Calculated results with some random noise added

According to approximate HSE, substitutional silicon on the scandium site paired with substitutional silicon on the scandium site in cubic O3Sc2 [Ia-3] has a (2+/0) CTL below the CBM of 1.06 eV. According to approximate HSE, substitutional chlorine on the carbon site paired with a carbon vacancy in 4H-CSi [P63mc] (remark: Cl_C–v_C(0) has rearranged away from the named sites; Cl_C–v_C(-1) has rearranged away from the named sites) has a (0/−) CTL below the CBM of 0.46 eV. According to approximate HSE, substitutional aluminum on the gallium site paired with substitutional carbon on the oxygen site in β-Ga2O3 [C2/m] has a (−/2−) CTL below the CBM of 0.25 eV. At the approximate HSE level, Sc on Hf's site next to Ta on Hf's site in monoclinic HfO2 [P21/c] shows a (0/−) CTL below the CBM of 1.28 eV. At the approximate HSE level, Ge vacancy in rutile GeO2 [P42/mnm] (remark: v_Ge(-4) may not be converged; v_Ge can rearrange into a lower defect) shows a (3−/4−) CTL below the CBM of 2.28 eV.